According to ML-DFT (r2SCAN), Mg2PtGe [P63/mmc] has a cohesion energy of 3.9 eV atom⁻¹. At the ML-DFT (r2SCAN) level, hexagonal IrSc5 [P-62m] shows a cohesion energy of 5.0 eV atom⁻¹. According to ML-DFT (r2SCAN), orthorhombic RbTaO2(OH)2 [P212121] has a cohesion energy of 5.2 eV atom⁻¹. According to ML-DFT (r2SCAN), HoRhPtSn [I-4m2] has a cohesion energy of 5.6 eV atom⁻¹. At the ML-DFT (r2SCAN) level, orthorhombic Ti4Zn15Pd5Pt12 [Cmmm] shows a cohesion energy of 4.3 eV atom⁻¹. According to ML-r2SCAN+rVV10, monoclinic MgAl2SnAs4 [C2/c] has a cohesion energy of 3.6 eV atom⁻¹. According to ML-DFT (r2SCAN), Y2Pt3RhSi4 [P-4m2] has a cohesion energy of 6.2 eV atom⁻¹. According to ML-DFT (r2SCAN), MgMn2Ga30Co10As27 [P-4m2] has a cohesion energy of 3.4 eV atom⁻¹. At the ML-r2SCAN+rVV10 level, trigonal Sn2VO3(AsO3) [P3m1] shows a cohesion energy of 4.9 eV atom⁻¹. According to ML-r2SCAN+rVV10, monoclinic Si(SO4)2 [C2/m] has a cohesion energy of 4.7 eV atom⁻¹. At the ML-DFT (r2SCAN) level, cubic Si2Sn3HN7 [I-43d] shows a cohesion energy of 4.5 eV atom⁻¹. At the ML-DFT (r2SCAN) level, tetragonal La3Y3Mg6Ga8Ag14Pt [I-4m2] shows a cohesion energy of 3.3 eV atom⁻¹. According to ML-DFT (r2SCAN), trigonal Zn4Cu3As2 [P-3m1] has a cohesion energy of 2.6 eV atom⁻¹. According to ML-DFT (r2SCAN), monoclinic BaPF [P21/m] has a cohesion energy of 4.7 eV atom⁻¹. At the ML-DFT (r2SCAN) level, tetragonal NbS [I41md] shows a cohesion energy of 5.8 eV atom⁻¹. At the ML-r2SCAN+rVV10 level, monoclinic Y6Bi2AsSn3 [C2/m] shows a cohesion energy of 4.8 eV atom⁻¹.